# Surrogate-model predictions for possibly hypothetical materials (not simulated directly)

We ran ML-r²SCAN on BaPbGe$_2$O$_6$ (Cmcm, orthorhombic) and found that its Frohlich constant for electrons is 3.01. When Sr(OH)Br (strontium hydroxide bromide) (Pnma, orthorhombic) is calculated with ML-r2SCAN+SOC, the band gap E$_g$ including spin-orbit coupling (r2SCAN) is 5.02 eV. We ran ML-r²SCAN on Hf4FeGa3 (Pmm2) and found that its ρλ product along the best axis is 13.5 ×10⁻¹⁶ Ω m². We ran ML-r2SCAN shifted to the HSE06 gap on DyNd$_2$O$_4$Br (R$\bar{3}$m, rhombohedral) and found that its index of refraction for c-polarized light (589 nm) is 1.99. We ran ML-r²SCAN on BaGd2PdO5 (P4/mbm) and found that its energy separation between the two highest valence bands is 0.001 eV. When Sr$_3$La$_2$Zn$_6$S$_{12}$ (P1, triclinic) is calculated with ML-r2SCAN+rVV10, the Young's modulus E is 72 GPa. We ran ML-r2SCAN with HSE06 band edges on Ta3Sn on CdS(10-10) (remark: this method failed a lab check) and found that its p-type Schottky barrier is 1.89 eV. When Zr$_9$CuAs$_2$C$_2$ (P4$_2$/mmc, tetragonal) is calculated with ML-r²SCAN, the reflectivity at 650 nm is 51.7 %. We ran ML-r2SCAN+U shifted to the HSE06 gap on BiFeTeO$_6$ (P$\bar{3}$1c, trigonal) and found that its optical constant n at 589 nm is 2.28. When Cs$_2$NaKV$_2$O$_7$ (C2/m, monoclinic) is calculated with ML-r2SCAN shifted to the HSE06 gap, the ν$_d$ is 30.9. When P63/mmc Ti(0001) on Fm-3m BaTe(100) is calculated with ML-r2SCAN+rVV10, the smallest cross-interface atomic separation is 2.84 angstrom. When Ag$_2$In$_2$Te$_3$S (C2, monoclinic) is calculated with ML-r2SCAN+rVV10, the longitudinal speed of sound is 3.35 km s⁻¹.